Surrogate-model predictions

formula; method; remark; work of separation (WoS) [J m⁻²]
cubic ScPt(110)/cubic CsF(100) interface; ML-estimated r2SCAN+rVV10; this method failed a lab check: work of separation; 0.71